Machine-learning estimates, not calculations

A complex of a F-for-S substitution and a vacant W site in 2H-S2W (space group P63/mmc, no. 194) was studied in surrogate HSE, where its pair binding energy for neutral defects (positive = bound) equals 2.48 eV.
Within surrogate HSE, a complex of a Lu-for-Ge substitution and a N-for-O substitution in rutile GeO2 (space group P42/mnm, no. 136) is found to have a pair binding energy for neutral defects (positive = bound) of 0.31 eV.
Within ML-predicted HSE, Hf on Sn's site next to Mo on Sn's site in alpha-SnO (space group P4/nmm) is found to have a pair binding energy for (Hf_Sn-Mo_Sn)^× formed from Hf_Sn^× + Mo_Sn^× (positive = bound) of 0.09 eV.
Interstitial Cu next to interstitial H in beta-Ga2O3 (space group C2/m) was studied in ML-estimated HSE, where its pair binding energy for Fermi level in the middle of the gap (positive = bound) equals -0.15 eV.
Au on Si's site next to interstitial Co in diamond cubic Si (space group Fd-3m) was studied in ML-estimated HSE, where its pair binding energy for (Au_Si-Co_i)′ formed from Au_Si′ + Co_i^× (positive = bound) equals 1.36 eV.
A complex of a C-for-Ga substitution and a Zr-for-Ga substitution in GaN was studied in ML-HSE, where its pair binding energy for (C_Ga-Zr_Ga)^• formed from C_Ga^• + Zr_Ga^• + e⁻ (positive = bound) equals 0.57 eV.
Within ML-estimated HSE, a complex of a F-for-C substitution and a Ni interstitial in 4H-CSi (space group P63mc, no. 186) is found to have a pair binding energy for neutral defects (positive = bound) of 1.81 eV.
Within surrogate HSE, a complex of a Ge-for-Al substitution and a Sn-for-Al substitution in AlN is found to have a pair binding energy for (Ge_Al-Sn_Al)^•• formed from Ge_Al^• + Sn_Al^• (positive = bound) of -0.55 eV.